However they are worded, all statements below give machine-learned estimates of the named method's results, not calculations or measurements. Some random noise has been added.

For the dopant segregation energy of an extra vanadium atom between lattice sites at the Pb/SiGe(110) interface (remark: an idealized interface), ML-estimated r2SCAN yields -0.9 eV.
The ML-estimated HSE06 Eb (isolated defects minus complex) for neutral pair from neutral constituents for an Y atom occupying a Ge lattice site paired with a Se atom occupying a Ge lattice site (YGe–SeGe) in zinc blende Si₀.₅Ge₀.₅ (ordered mixed crystal) is about 1.50 eV.
The predicted segregation energy per dopant atom for the sulfur-on-Si substitution at the interface that Si(001) forms with a-Sc<sub>0.9</sub>Al<sub>0.1</sub>O<sub>1.5</sub> (remark: an idealized interface; a learned potential made the glass), using ML-estimated r2SCAN, is -1.4 eV.
Checked the ML-estimated HSE06 Eb (neutral pair from neutral constituents, positive if bound) for the complex formed by substitutional H and substitutional vanadium in carbon (Fd-3m) and got about 8.4 eV.
For the iron-chromium pair (Fe_i–Cr_Ga) in zinc blende GaSb (F-43m, cubic), the E_bind for neutral pair from neutral constituents (energy cost of separating the pair) expected from ML-estimated HSE06 is 2.1 eV.
The ML-estimated HSE06 Eb (isolated defects minus complex) for neutral pair from neutral constituents for the Ca-B pair (Ca_{Y}–B_{i}) in cubic yttrium(III) oxide (Ia-3) is 6.15 eV.
For the Te_Si substitutional defect located at the Si(001)/BaSi (relaxed from COD 2311051) boundary (remark: an idealized interface), the interfacial segregation energy expected from ML-estimated r2SCAN is about -3.3 eV.
The total binding energy for the dopant-decorated vacancy In2TeV in diamond cubic Si (Fd-3m) (remark: all defects neutral), according to ML-estimated HSE06, is 6.2 eV.
Checked the ML-estimated r2SCAN segregation energy per atom (most stable interface position minus a position inside the semiconductor) for an interstitial zinc atom located at the SiGe(001)/YGe boundary (remark: an idealized interface) and got about -1.9 eV.
Q: What is the ML-estimated HSE06 binding energy for neutral defects (positive means attraction) for an iron dopant on a beryllium site complexed with a niobium dopant on a beryllium site in bromellite (beryllium monoxide)? A: 2.1 eV.
The relaxed separation work that ML-estimated r2SCAN+rVV10 assigns to the interface between In(101) and C-terminated ζ-Fe2N-type W<sub>2</sub>C(110) containing 8.8 fluorine atoms per square nanometre (remark: this method has passed no lab check, and failed one on pairs that react) is 1.1 J/m^2.
Note that the ML-estimated HSE06 binding energy (positive if they attract) (between neutral defects) for a F–Sc defect pair (F_i–Sc_Si) in zinc-blende GeSi (ordered alloy structure) is 1.1 eV.
Based on ML-estimated r2SCAN, the interface segregation energy (referenced to the dopant inside the semiconductor, negative if the best interface site attracts it) for a single nitrogen atom replacing Si at the boundary between Si(001) and a film of Zr<sub>2</sub>Ag (remark: an idealized interface) is estimated at -2.68 eV.
Note on a single tantalum interstitial at the junction of Er<sub>3</sub>Si<sub>5</sub> and Si(110) (remark: an idealized interface): segregation energy with ML-estimated r2SCAN is -2.5 eV.
As for a complex of copper at the calcium position and lithium in an interstitial position (Cu(Ca)–Liᵢ) in fluorite CaF₂, the binding energy (positive = bound) for neutral pair from neutral constituents with ML-estimated HSE06 comes out at about 7.16 eV.
The value we adopt for the ML-estimated r2SCAN+rVV10 separation energy per unit area (after relaxation, impurity kept on the side that minimizes the energy) of Sb(0001) bonded to Si-terminated FeSi-type CoSi(111) with fluorine at a dose of 7.5e14 cm^-2 in between (remark: this method has passed no lab check, and failed one on pairs that react) is 0.38 J/m^2.
